Rough figures, taken from calculations and perturbed at random.

The approximate r²SCAN data give the binding energy (positive if they attract) (v_O(0) + H_i(-1) → v_O–H_i(-1)) for the complex formed by the oxygen vacancy and the hydrogen interstitial in alpha-aluminum(III) oxide (R-3c, rhombohedral) as 0.6 eV.
The approximate HSE06 data give the binding energy (positive if they attract) (v_Si(-1) + O_i(0) → v_Si–O_i(-1)) for the complex formed by the silicon vacancy and the oxygen interstitial in zinc-blende Si0.5Ge0.5 (ordered alloy phase) (remark: v_Si–O_i(-1) can rearrange into a lower defect) as 1.04 eV.
Q: What is the approximate HSE06 binding energy (positive if they attract) (between neutral defects) for the complex formed by a boron dopant on a silicon site and a fluorine dopant on an oxygen site in alpha-quartz silicon(IV) oxide (remark: the host may rearrange around F_O(0))? A: 6.49 eV.
For the migration barrier (in all three dimensions) for the germanium–vacancy pair moving on the platinum sublattice in fcc platinum (Fm-3m, cubic), the approximate r²SCAN value is 0.80 eV.
Note that the approximate HSE06 + SOC (Ansatz) shift of the electron barrier for As for Ge in plane 1 (site 2, with 2 Ge and 2 Si as neighbours) at a contact of amorphous Ti0.50(Si,Ge)0.50 on Si0.5Ge0.5, sample 7 is about -0.55 eV.
Estimated binding energy (positive if they attract) (Zn_Si(-2) + O_i(0) → Zn_Si–O_i(-2)) for Zn on Si's site next to interstitial O in diamond cubic Si (Fd-3m) (approximate HSE06): about 0.3 eV.
For substitutional Se on Si site 8 (7 Ti and 2 Si neighbors) in the film of the amorphous Ti0.50Si0.50/Si contact (sample 11), approximate r2SCAN (VASP, relaxed) gives the shift of the electron barrier as about -0.1 eV.
For the binding energy (positive if they attract) (Fermi level at the conduction band's bottom) of Al on Y's site next to interstitial H in cubic Y2O3 (Ia-3), approximate HSE06 yields about -0.47 eV.
Property: unrelaxed work of separation; system: the 1L PbI2/Tl(0001) interface; approximate r2SCAN+rVV10 value: 0.06 J/m².
The approximate r2SCAN with HSE06 band edges functional places the hole barrier for ZrAl3 on AlN(000-1) (remark: this method failed its lab check) at 3.61 eV.
